Estimates, from a fitted model

Columns: ML-estimated electrical resistivity [μΩ·cm]; ML-estimated volume per atom [Å^3]; ML-estimated Debye temperature [K]; ML-estimated highest phonon frequency [meV]
Sn₁₃Ir₄Eu₃: 113, 23.1, 220, 24.4
Ni₆Pr₃B₆C₄: 38.7, 11.27, 485, 129
RuO₃: 116, 11.71, 437, 100
SrNi₂As₁.₉₃P₀.₀₇: 52, 18.25, 246, 31.3
SrTiGe: 146, 24.3, 284, 31.2
Ta₆C₅: 54, 11.78, 512, 89.9
Ga₂InLa₂: 135, 26.7, 256, 24.2
Sr8Si27Ga19: 63, 20.7, 364, 49.9
monoclinic Ni₁.₂Sn₄Ru₁.₈ (space group C2/m, monoclinic): 86, 18.35, 271, 30.5
cubic LuAsFe (space group F4̄3m, cubic): 289, 17.61, 279, 30.5
RuTi₂C: 42.7, 12.78, 510, 78.6
RbRh2Se2: 180, 22.3, 190, 31.8
Nb₀.₀₂Ta₀.₉₈Te₂: 212, 26.3, 165, 28.8
tetragonal Ru₂YbC₂ (space group I4/mmm, tetragonal): 83, 12.76, 322, 104
PbIr₁₃Nd₆: 140, 18.50, 222, 28.3
Al₆La: 19.7, 20.4, 424, 45.3
tetragonal TlEr₂ (space group I4/mmm, tetragonal): 106, 26.7, 178, 17.1
AlMn₂: 58, 12.41, 576, 44.0
Ga₃Nd: 32.0, 20.5, 280, 27.2
LaNi2Se2: 102, 18.75, 255, 28.0
Rh₅MoV₉Ca: 120, 14.55, 388, 42.4
Ni₄O: 30.5, 10.40, 381, 50.9
hexagonal ErNaGe (space group P6̄2m, hexagonal): 157, 23.5, 291, 27.3
GaCo₂: 48.0, 11.69, 394, 34.1